# Machine-learning estimates for real and hypothetical materials

Y3Na3HfSe8 (R-3m) by ML-r2SCAN+rVV10 => shear modulus 26.8 GPa